Learned estimates of DFT results for possibly hypothetical materials (not first-principles results).

Formula & Symmetry & Theory & Remark & Estimated energy band gap [eV] \\
\hline
BaZr$_4$N$_6$ & C2, #5 & ML-HSE & - & 2.2 \\
Dy3Sc2Ga3O12 & Ia-3d & ML-HSE & 4f levels left out & 5.5 \\
C$_7$H$_{10}$S$_2$ & Fdd2, #43 & ML-HSE & - & 4.3 \\
CsK2PrSb2O6 & P-3m1 & ML-HSE & 4f levels left out & 4.1 \\
La3Ti3O8Te2 & P21/m & ML-HSE & - & 1.3 \\
KBe$_2$(InO$_3$)F$_2$ & R32, #155 & ML-GW (G0W0 from r²SCAN) & - & 6.8 \\
C7H14NNaO9P2 & P-1 & ML-HSE & - & 4.5 \\
Y$_4$SnAsS$_2$ & Imma, #74 & ML-HSE & - & 0.0 \\